* Mn3AgC (Pm-3m): ML-r2SCAN plasma frequency 2.7 eV
* (10-10) La8Ni3PbO12 surface (P-3m1): ML-r2SCAN+rVV10 surface energy 1.1 J/m²
* Te12Mo6P8Os5 (C2/m): ML-HSE06 estimated band gap 0.6 eV
* Ni11Sb6Te8Se2 (Pm): ML-HSE06 estimated band gap 0.0 eV
* Ru2Se (P4/nmm): ML-r2SCAN+rVV10 shear modulus 57 GPa
* amorphous Ti63Zr22Al15: ML-r2SCAN (remark: a learned potential made the glass) density 4.9 g/cm³
* Co3Ti deposited on a-ZrO2: ML-r2SCAN (remark: a learned potential made the glass) unrelaxed work of separation 3.0 J/m²
* CsSnBi (Pnma): ML-r2SCAN mean electron mass 0.7 electron masses
* Sc(NH3)Br3 (P-1): ML-r2SCAN+rVV10 (remark: without LO-TO splitting) top optical phonon 3508 cm⁻¹
* MgZn2Ga2 (I4/mmm), Mg and Ga on each other's sites, charge: 0: ML-r2SCAN energy to exchange two nearby atoms 0.8 eV
* (01-12) Ag3Bi3SnS8 surface (R-3m), from the bulk band edges: ML-HSE06 ionization potential 5.3 eV
* Ba4La2Sc3Al21 (P-4m2): ML-r2SCAN estimated band gap 0.0 eV
* RuSi (ruthenium monosilicide) (Pm-3m): ML-r2SCAN mean linear thermal expansion at 300 K 8 ppm/K
* Ac2CI2 (P-3c1): ML-HSE06 estimated band gap 1.1 eV
* Li2Co19Ti6O32 (C2/m): ML-HSE06 estimated band gap 2.5 eV
* Nb3Ir deposited on a-Al2O3: ML-r2SCAN (remark: a learned potential made the glass; this method failed a lab check) effective work function 3.9 eV
* SrMg2P2 (I4/mmm): ML-r2SCAN hole mass 0.6 m_e
* BAsO3Se (P-3): ML-r2SCAN electronic permittivity 3.7
* amorphous Si50Ta25Y19Ti6 oxide: ML-r2SCAN (remark: a learned potential made the glass) formation energy -3.1 eV/atom
* KTaO3/PbSnO3 heterostructure, (001) orientation, at the in-plane lattice constant of SrGeO3: an ML model of a dielectric-dependent hybrid+SOC (remark: this method failed a lab check) electron barrier from the first layer into the second 0.1 eV
* Sr2NiRuO6 (I4/m), neutral V_O, oxygen-rich environment: ML-r2SCAN defect formation energy 2.2 eV
* Ba2Ag6In (P-3m1): ML-r2SCAN shear modulus 12 GPa
* LiRuGe (Cmcm), (112) surface: ML-r2SCAN surface energy 1.2 J/m²
* (100) V7Sn2P8O32 surface (Cmc21): ML-r2SCAN+U surface energy 0.6 J/m²